Properties predicted by machine learning for known or invented materials (not first-principles results)

crystal & theory & remark & Young's modulus [GPa] \\
\hline
Zr₀.₄₉Nb₀.₂₂Al₀.₂₁Si₀.₀₈O₂ glass & ML-r2SCAN+rVV10 & a learned potential made the glass & 119 \\
amorphous P47Te53 at 1.707 g/cm³ & ML-r2SCAN+rVV10 & a learned potential made the glass & 20.3 \\